Compound	Symmetry	Case	Theory	Remark	Result
P63/mmc Ta2GaC(0001) on P63/mmc BaAgSb(10-10)	-	-	ML-r2SCAN+rVV10 with HSE06 band edges	this method failed a lab check	Schottky barrier height for electrons 0.60 eV
Nd2TeSb4	P-4m2	-	ML-r2SCAN+rVV10	-	ΔE_f -0.96 eV atom⁻¹
KTlEr4Ta2W4O24	P2_1	-	ML-PBE0	-	ε_∞ 3.72
Cs3VBr6	C2/c	-	ML-r2SCAN+U+rVV10	-	average electron effective mass 26.1 m₀
C18H32CdN6O6S2	P-1	-	ML-r2SCAN+rVV10	-	shear elastic modulus 6.4 GPa
a-SiO2/(Ce,Gd)O_x/a-HfO2 (interlayer with Ce:Gd = 50:50 and 10.9×10¹⁴ cations cm⁻²)	-	-	ML-r2SCAN	a learned potential made the glass; this method failed a lab check; the HfO2 is largely crystalline	V_t shift -0.475 V
Ba3Nb2S7	I4/mmm	(101) surface	ML-r2SCAN	-	workfunction 3.88 eV
interface between WB2 and β-Ga2O3(001)	-	-	ML-r2SCAN	-	areal energy density of the interface 1.92 J/m²
TeO2-Bi2O3-SiO2 glass (molar ratio 85.1:6.4:8.5)	-	-	ML-r2SCAN with HSE06's shift	a learned potential made the glass; this method failed a lab check	estimated Tauc gap 3.63 eV
Ru3Hf deposited on a-ZrO2	-	-	ML-r2SCAN	a learned potential made the glass	ideal work of separation with unrelaxed surfaces 3.05 J/m²
RhIrCl6	C2	-	ML-r2SCAN+rVV10	-	average electron effective mass 3.0 m₀
Al0.8125In0.1875P/GaAs0.1875P0.5Sb0.3125 heterojunction on GaAs(001)	-	-	ML-HSE06 + spin-orbit coupling	this method failed a lab check	VBO (In0.1875Al0.8125P − GaAs0.1875P0.5Sb0.3125) -1.08 eV